These calculated values have been blurred a little, so none is exact

Task: estimate the approximate HSE06 hybrid DFT result for the As_Ge–N_Ge center in Ge.
Answer: binding energy (positive if they attract) (between neutral defects) 2 eV

Task: estimate the approximate HSE06 hybrid DFT result for the Ge_Zr–N_O center in monoclinic ZrO2 (space group #14) (remark: Ge_Zr–N_O(+5) has rearranged away from the named sites).
Answer: transition level above valence band (+5/+4) 0.52 eV

Task: estimate the approximate HSE06 hybrid DFT result for the H_i–O_i center in Si.
Answer: binding energy (positive if they attract) (Fermi level at mid-gap) 0.55 eV

Task: estimate the approximate HSE06 hybrid DFT result for diffusion of Si-site Se via Si vacancies in SiC (space group #186) (4H, q=+1, unpaired electrons: 1).
Answer: migration barrier (within the (0 0 1) plane) 6.65 eV

Q: What does approximate HSE06 hybrid DFT give for the Mg_Hf–Zr_Hf center in o-HfO2 (space group #29) (remark: the host may rearrange around Mg_Hf(0))?
A: The binding energy (positive if they attract) (between neutral defects) is 0.8 eV.

Task: estimate the approximate HSE06 hybrid DFT result for the B_Ga–O_N center in GaN.
Answer: binding energy (positive if they attract) (B_Ga(0) + O_N(+1) → B_Ga–O_N(+1)) 0.41 eV

Task: estimate the approximate HSE06 hybrid DFT result for the V_Se–V_Se center in ZnSe.
Answer: binding energy (positive if they attract) (v_Se(0) + v_Se(0) → v_Se–v_Se(0)) 0.31 eV